| compound | symmetry | method | product of electrical resistivity ρ and carrier mean free path λ [×10⁻¹⁶ Ω m²] |
|---|---|---|---|
| FePt10B3 | R3m | ML-DFT (r2SCAN) | 15.7 |
| Hf6Ta6Zn5Sn5 | P321 | ML-DFT (r2SCAN) | 27.5 |
| Zn<sub>2</sub>HfSc<sub>2</sub> | No. 166 | ML-DFT (r2SCAN) | 19.3 |
| Pd<sub>3</sub>Pt<sub>2</sub>Al<sub>4</sub> | No. 12 | ML-DFT (r2SCAN) | 12.4 |